Machine-learning estimates for materials that may not exist.

With ML-r2SCAN+U+rVV10 and HSE06, we obtain for C$_{10}$H$_{6}$CuN$_{4}$CaO$_{4}$ (space group P4$_{2}$/mmc, tetragonal) a largest ω$_{LO}$ among the polar modes of 3380 cm^-1.
With ML-r2SCAN+rVV10, we obtain for Cs$_{12}$Bi$_{3}$P$_{5}$Au$_{8}$ (space group P4, tetragonal) a calculated density of 6.5 g/cm^3.